These calculated values have been blurred a little, so none is exact.

The segregation energy from bulk In0.5Al0.5As obtained with approximate hybrid DFT (HSE06) for a substitutional Sc impurity (Al or In site) at the In0.5Al0.5As/InP(001) interface (1.43 × 10¹⁴ atoms per square centimeter) is about -0.19 eV.
For F on O's site next to Sc on Hf's site in HfZrO4 (Pc, an ordered alloy), approximate hybrid DFT (HSE06) gives the donor ionization energy (0/+) as 4.70 eV.
Here the segregation energy from bulk Si0.75Ge0.25 for zinc occupying germanium or silicon sites at the interface of silicon grown on (001)-oriented Si0.75Ge0.25 (1.66 × 10¹⁴ atoms per square centimeter) (remark: the alloy is an ordered stand-in) is given by approximate DFT (r2SCAN) as about -0.02 eV.
[approximate hybrid DFT (HSE06)] The association energy for neutral defects (energy cost of separating the pair) for C on O's site next to C on O's site in HfZrO4 (Pc, an ordered alloy) (remark: a level of C_O–C_O may be missing) is about 4.67 eV.
For a bilayer with BiOCl on top of LaOCl, the conduction band lineup (top layer measured from the bottom layer) expected from approximate r2SCAN+rVV10 with HSE06 band edges is -2.5 eV.
The short answer is that the approximate HSE06 (VASP, unrelaxed, k points: 2) impurity segregation energy from the bulk for As for Si in plane 4 (site 1, with 4 Si as neighbours) at a contact of amorphous Ti0.50Si0.50 on Si, sample 14 is about -0.05 eV.
For the association energy for neutral defects (energy cost of separating the pair) for the Ga_Sb–Ga_Sb pair in GaSb (remark: Ga_Sb(0) may not be converged), the approximate hybrid DFT (HSE06) value is about -0.34 eV.
In the approximate r2SCAN (Ansatz, unrelaxed) description of Ga for Si in plane 3 (site 1, with 2 Ge and 2 Si as neighbours) at a contact of amorphous Ti0.50(Si,Ge)0.50 on Si0.5Ge0.5, sample 1, the change in n-type Schottky barrier height is about 0.51 eV.
Approximate DFT (r2SCAN) | diffusion of the Cr_Ru-Vac_Ru complex in Ru | diffusional activation energy | about 5.05 eV
The approximate hybrid DFT (HSE06) result for the association energy for neutral defects (energy cost of separating the pair) of the Be_Ga–Zr_Ga pair in beta-Ga2O3 (C2/m, #12) is about 3.68 eV.
The short answer is that the approximate hybrid DFT (HSE06) (+/2+) defect level below the bottom of the conduction band for the La_Hf–Ti_Hf pair in HfSiO4 (I41/amd, #141) is 7.1 eV.
The approximate r2SCAN with HSE06 band edges result for the Schottky barrier Φ_n of ErPt2/SiGe (110) (remark: this method failed its lab check; 4f levels left out) is 0.56 eV.
For tetragonal Ti4O5 (100) grown on β′-TaRu (110), we find the approximate r2SCAN+rVV10 work of separation (WoS) to be 3.98 J/m^2.
We report the approximate DFT (r2SCAN) dopant energy difference (Si0.5Ge0.5 interior minus Si interior) for interstitial Na at the Si0.5Ge0.5/Si(001) interface (1.69 × 10¹⁴ atoms per square centimeter) (remark: the alloy is an ordered stand-in) as -0.23 eV.
The approximate DFT (r2SCAN) functional places the E_m (3D) for Fe interstitial migration in anatase TiO2 (I41/amd, #141, triply positive, unpaired electrons: 5) at about 1.34 eV.
